Estimated by a model fitted to DFT

Q: What does ML-r2SCAN+rVV10 give for C2/c ZrMo2O8(20-1) covered by C2/c NdNbO4(22-1)?
A: The W_sep is 1.62 J/m2.

Task: estimate the ML-r2SCAN+rVV10 result for Pm-3m PbTiO3(100) covered by P-43m Cu3TaSe4(100).
Answer: W_sep 0.94 J/m2

Task: estimate the ML-r2SCAN+rVV10 result for the PtCoO2(11−20)–Sc(0001) interface (remark: this method has passed no lab check, and failed one on pairs that react).
Answer: W_sep 5.06 J/m2

Task: estimate the ML-r2SCAN+rVV10 result for I4/mmm Bi2O2Se(103) covered by I4/mmm SnF4(001).
Answer: W_sep 0.35 J/m2

Q: What does ML-r2SCAN+rVV10 give for P63/mmc TiSe(10-10) on P213 RhSi(100)?
A: The W_sep is 1.53 J/m2.

Q: What does ML-r2SCAN+rVV10 give for P63/mmc Nb2AlC(0001) on R-3c Zr3O(10-11)?
A: The W_sep is 3.4 J/m2.

Q: What does ML-r2SCAN+rVV10 give for P63/mmc Sm(0001) on Fm-3m Cs2SnCl6(100) (remark: this method failed a lab check: work of separation)?
A: The W_sep is 0.42 J/m2.

Q: What does ML-r2SCAN+rVV10 give for Fm-3m LuS(100) on F-43m GaN(110) (remark: this method failed a lab check: work of separation)?
A: The W_sep is 1.72 J/m2.

Q: What does ML-r2SCAN+rVV10 give for I4_1/amd Mo2N(001) covered by Fm-3m Ac(100)?
A: The W_sep is 2.2 J/m2.

Task: estimate the ML-r2SCAN+rVV10 result for Fm-3m CaSe(100) covered by Fm-3m LaBi(100) (remark: this method failed a lab check: work of separation).
Answer: W_sep 0.4 J/m2

Q: What does ML-r2SCAN+rVV10 give for R-3m Ca2PI(0001) covered by Pnma HfSi(210) (remark: this method failed a lab check: work of separation)?
A: The W_sep is 0.27 J/m2.

Q: What does ML-r2SCAN+rVV10 give for P6/mmm NbAu2(10-10) on Pm-3m MgPd(100)?
A: The W_sep is 3.79 J/m2.

Task: estimate the ML-r2SCAN+rVV10 result for Pm-3m ZrRu(110) covered by P6/mmm YSi2(10-11).
Answer: W_sep 3.11 J/m2

Q: What does ML-r2SCAN+rVV10 give for F-43m ScPdSb(110) covered by I-42d AgInTe2(001)?
A: The W_sep is 1.38 J/m2.

Q: What does ML-r2SCAN+rVV10 give for P4/mmm MnPd(101) covered by P6_3/mmc Be(0001)?
A: The W_sep is 3.21 J/m2.

Q: What does ML-r2SCAN+rVV10 give for P4_2/mnm RuO2(100) covered by Cmcm CaAg(001)?
A: The W_sep is 2.93 J/m2.